crystal	space group	theory	Abbe no.
SrP8N14	Cmcm	ML-r2SCAN shifted to the HSE06 gap	48.1
Al6KCsO4N4	P-421m, no. 113	ML-r2SCAN+rVV10 shifted to the HSE06 gap	41.4
C3H11IBr2	P21/c, no. 14	ML-r2SCAN+rVV10 shifted to the HSE06 gap	26.9
K2MgNiF6	P4/mmm	ML-r2SCAN+U shifted to the HSE06 gap	87
Zn3Sr2TeO4	P4/mbm, no. 127	ML-r2SCAN+rVV10 shifted to the HSE06 gap	15.1
yttrium magnesium oxide Y2Mg2O5	P-1, no. 2	ML-r2SCAN+rVV10 shifted to the HSE06 gap	46.6
francium cesium chloride FrCs3Cl4	Cmmm, no. 65	ML-r2SCAN+rVV10 shifted to the HSE06 gap	47.2
yttrium dysprosium oxide YDy3O6	R-3, no. 148	ML-r2SCAN shifted to the HSE06 gap	46.1
NaLiPbF6	P-31c	ML-r2SCAN shifted to the HSE06 gap	46.1
NaVH2As2O8	P21212, no. 18	ML-r2SCAN+U shifted to the HSE06 gap	34.7
C16H18HfO10	P-1, no. 2	ML-r2SCAN+rVV10 shifted to the HSE06 gap	21.8
B22H17N	C2	ML-r2SCAN+rVV10 shifted to the HSE06 gap	23.2
InMnI2Cl	P21/m, no. 11	ML-r2SCAN+U+rVV10 shifted to the HSE06 gap	12.0
thallium barium molybdenum oxide Tl2BaMo2O8	R-3m, no. 166	ML-r2SCAN shifted to the HSE06 gap	24.1
lutetium yttrium oxide LuYO3	P2/c, no. 13	ML-r2SCAN shifted to the HSE06 gap with spin–orbit coupling	43.3
C16H12CoO6	P21/c	ML-r2SCAN+rVV10 shifted to the HSE06 gap	17.8
GaY3Na3Cs3Cl18	C2, no. 5	ML-r2SCAN+rVV10 shifted to the HSE06 gap	41.8
orthorhombic KSCN	-	ML-r2SCAN shifted to the HSE06 gap	29.1
calcium indium fluoride CaInF4	P-1, no. 2	ML-r2SCAN+U shifted to the HSE06 gap	25.9
B6AsH12Br2Cl2O4	P21/c, no. 14	ML-r2SCAN+rVV10 shifted to the HSE06 gap	41.4
manganese iron tantalum oxide Mn2FeTaO6	P21/c, no. 14	ML-r2SCAN+U shifted to the HSE06 gap	10.3
C11H7Cl2NSe	P21	ML-r2SCAN+rVV10 shifted to the HSE06 gap	15.0
calcium strontium tin oxide Ca4SrSn5O15	P4/mmm, no. 123	ML-r2SCAN shifted to the HSE06 gap	36.5
rubidium tungsten oxide Rb2WO4	Ama2, no. 40	ML-r2SCAN shifted to the HSE06 gap	44.4